Estimated by a model fitted to DFT

* Y(0001) on top of polar orthorhombic hafnia-type ZrO2(100): ML-predicted r2SCAN+rVV10 (remark: this method failed a lab check: a work of adhesion's change between two substrates) work of separation 2.48 J/m²